Estimated by a model fitted to DFT

the cubic C(100)/cubic Cs2SnCl6(100) interface was studied in surrogate r2SCAN+rVV10, where its work of interfacial separation equals 0.19 J m-2.
the orthorhombic FeAl6(111)/orthorhombic HfSi(001) interface was studied in surrogate r2SCAN+rVV10, where its work of interfacial separation equals 2.51 J m-2.